Estimates for ideal, clean interfaces

MnSb(10-10) covered by WSi2(001) / surrogate r2SCAN+rVV10 / interfacial work of separation: 1.8 J/m2
TaO2(100) covered by PdAs2(111) / surrogate r2SCAN+rVV10 / interfacial work of separation: 1.1 J/m2
Na(110) bonded to Al-terminated Ta2AlC(0001) / surrogate r2SCAN+rVV10 (remark: this method has passed no lab check, and failed one on pairs that react) / interfacial work of separation: 1.2 J/m2
I4/mmm TaNi2(001) on P42/mnm ZnF2(100) / surrogate r2SCAN+rVV10 (remark: this method failed a lab check: work of separation) / interfacial work of separation: 1.1 J/m2
I4/mcm Mo2B(001) on Pnma Cr3C(011) / surrogate r2SCAN+rVV10 / interfacial work of separation: 5.5 J/m2
P63mc Ru7B3(10-10) on Pm-3n Nb3Au(100) / surrogate r2SCAN+rVV10 / interfacial work of separation: 5.1 J/m2
Pt(111) covered by NbO(110) / surrogate r2SCAN+rVV10 / interfacial work of separation: 3.5 J/m2
CaZrO3(100) covered by HfGe2(021) / surrogate r2SCAN+rVV10 (remark: this method failed a lab check: work of separation) / interfacial work of separation: 0.8 J/m2